orthorhombic Au6Cu5Hf in Immm by ML-r²SCAN => shear modulus of elasticity 35.2 GPa
monoclinic Al3CuCa3 in C2/m by ML-r²SCAN => estimated Eg 0.00 eV